# Learned estimates of DFT results for known or invented materials (not first-principles results)

| Formula | Symmetry | Case | Functional | Result |
|---|---|---|---|---|
| PdY$_6$Te$_5$ | C2/m | - | ML-r2SCAN+rVV10 | imaginary part of the interband dielectric function at 0.75 eV 28.2 |
| AlNbP$_2$O$_{12}$S | Cc | - | ML-DFT (r2SCAN) | average longitudinal optical (LO) phonon energy 86.5 meV |
| Pd$_2$Fe$_5$Sc$_4$ | P2/m | - | ML-DFT (r2SCAN) | lowest plasmon energy ħω_pl 11.3 eV |
| V$_2$TiAg$_2$S$_6$ | C2/m | - | ML-DFT (r2SCAN) | resistivity–mean free path product along the worst axis 598 ×10⁻¹⁶ Ω m² |
| Si$_4$Te$_5$Se$_3$ | I$\bar{4}$ | - | ML-DFT (r2SCAN) | average sound velocity 1.59 km/s |
| MgLi$_2$As | Fm$\bar{3}$m | - | ML-r2SCAN+rVV10 | density 2.86 g/cm3 |
| Sb3Rh3O11 | Pn-3 | - | ML-DFT (r2SCAN) | vib. free energy (600 K) -27 meV per atom |
| ZrLi$_4$Na$_4$C$_3$N$_8$ | P2$_1$/m | at 300 K | ML-DFT (r2SCAN) | median mean free path of heat carriers 7.0 nm |